Output of a DFT surrogate for possibly hypothetical materials (not calculations).

Crystal  Space group  System  Theory  Surface energy σ [J m⁻²]
La10Cd6Ge7Se11(230) surface  Pmn2_1  -  ML-r²SCAN+rVV10  0.8
Ca6Y2Sc10In3Cu3(101) surface  Imm2  -  ML-r²SCAN  0.9
Tl2YAuS3(100) surface  C2/c  -  ML-r²SCAN+rVV10  0.3
CaO2(01-1) surface  P1  -  ML-r²SCAN  0.7
AuSc4Se2S(10-1) surface  P2/m  -  ML-GGA-PBEsol  0.7
Eu2PdO3(010) surface  Imma  -  ML-r²SCAN  1.0
LaNi4As2(211) surface  P4_2/mnm  -  ML-r²SCAN+rVV10  1.4
MgSn2Se5  P2/c  (100) surface  ML-r²SCAN+rVV10  0.2